Rough figures, taken from calculations and perturbed at random

1. 4H-SiC, 1NN complex of one Si atom in place of a host C atom with a single Ga atom replacing Si: approximate HSE06 (remark: Ga_Si–Si_C(+1) can rearrange into a lower defect; Ga_Si–Si_C can rearrange into a lower defect) transition level below conduction band (+1/0) 2.24 eV